Surrogate-model predictions

* P63/mmc Re(0001) on Pm-3m Ca3SnO(110): estimated r2SCAN+rVV10 (remark: this method failed a lab check: work of separation) work of separation 1.57 J/m²
* Im-3m W(110) on Pmc21 AlInN2(010) [wurtzite (10-10)]: estimated r2SCAN+rVV10 (remark: this method failed a lab check: work of separation) work of separation 2.94 J/m²
* TiSi2(001) (Cmcm) covered by IrSi(011) (Pnma): estimated r2SCAN+rVV10 work of separation 2.68 J/m²
* Pt3Sn(111) on TaN(001) (rock salt structure): estimated r2SCAN+rVV10 (remark: this method has passed no lab check, and failed one on pairs that react) work of separation 3.07 J/m²
* CdGeAs2(100) (I-42d) covered by BaCu2O2(001) (I41/amd): estimated r2SCAN+rVV10 work of separation 1.32 J/m²
* Nb5N6(10-10) (P63/mcm) covered by Yb(100) (Fm-3m): estimated r2SCAN+rVV10 work of separation 3.21 J/m²
* Ta2AlC(0001) (P63/mmc) covered by Ir2Si(001) (Pnma): estimated r2SCAN+rVV10 work of separation 5.6 J/m²
* RbAlF4(100) (P4/mbm) covered by AlN(10-10) (P63mc): estimated r2SCAN+rVV10 work of separation 1.2 J/m²